Surrogate-model predictions for known or invented materials

| Compound | Symmetry | Functional | Heat of formation [eV per atom] |
|---|---|---|---|
| K3Ni3U2S7 | Cmcm | ML-r2SCAN | -1.36 |
| orthorhombic BaCu₃ intermetallic | Pmmn, orthorhombic | ML-r2SCAN | 0.00 |